Crystal & Functional & Remark & Result \\
\hline
ZnSeTe (Te content 31.25%)/ZnSe, strained to ZnS (001) & ML-HSE06 + spin-orbit coupling & this method failed a lab check & valence band discontinuity ΔE_v (positive if higher in ZnSe0.6875Te0.3125) 0.64 eV \\
In0.25Ga0.75As0.75Sb0.25/InAs, strained to AlAs (001) & ML-HSE06 + spin-orbit coupling & this method failed a lab check & valence band discontinuity ΔE_v (positive if higher in In0.25Ga0.75As0.75Sb0.25) 0.14 eV \\
SiGe (Ge content 65.625%)/SiGe (Ge content 25%), strained to Si (110) & ML-HSE06 + spin-orbit coupling & this method failed a lab check & valence band discontinuity ΔE_v (positive if higher in Si0.34375Ge0.65625) 0.44 eV \\
InGaSb (In content 12.5%)/AlAsSb (Sb content 75%), strained to InAs (001) & ML-HSE06 + spin-orbit coupling & this method failed a lab check & valence band discontinuity ΔE_v (positive if higher in In0.125Ga0.875Sb) 0.62 eV \\